formula	symmetry	functional	result
tripotassium orthovanadate	P-43n	ML-r2SCAN shifted to the HSE06 gap	theoretical maximum power conversion efficiency of a 0.5 μm thick solar cell from direct absorption 0.0 %
Sn2Pu2Rb2Se3S3	P21/m	ML-r2SCAN+rVV10	maximum phonon wavenumber 318 cm-1